# Estimates from a network trained on simulations (not calculations)

We ran ML-r2SCAN with HSE06 band edges on SiGe(100) with a Mo₃Si overlayer (remark: this method failed a lab check) and found that its n-SBH is 0.67 eV.

When C₉H₁₁N₃S₂ in P1̄, No. 2 is calculated with ML-r2SCAN+rVV10, the formation energy from the elements is -0.02 eV/atom.

When a film of cubic ZrC(100) on rhombohedral AlF₃(011̄2) is calculated with ML-r2SCAN+rVV10 with HSE06 band edges (remark: this method failed a lab check), the n-SBH is 1.75 eV.

When cesium heptafluorotungstate(VI) in Pa3̄, No. 205 is calculated with ML-r2SCAN meta-GGA, the electron effective mass m* is 30 m_0.

We ran ML-r2SCAN+D3 on amorphous S₄₈Sb₂₀Te₃₂ (remark: a learned potential made the glass) and found that its E_form is -0.05 eV/atom.

We ran ML-r2SCAN with HSE06's shift on amorphous ZnO/Al₂O₃/La₂O₃-doped SiO₂ (9.8 mol% ZnO, 6.5 mol% Al₂O₃ and 2.2 mol% La₂O₃) (remark: a learned potential made the glass; this method failed a lab check) and found that its estimated Tauc-plot optical bandgap is 6.42 eV.

When an Y(Ba) center in barium selenide in Fm3̄m, No. 225 is calculated with an ML model of the study of a defect (r2SCAN, against HSE06's band edges, with one trapped carrier's self-interaction removed) (remark: further charges may be stable), the energy of formation of the defect with the Fermi energy at the gap centre, in the growth limit that favours it is -0.87 eV.

When Ti₄NiAg in P4/mmm, No. 123 is calculated with ML-GGA-PBEsol, the modulus of elasticity in shear is 55 GPa.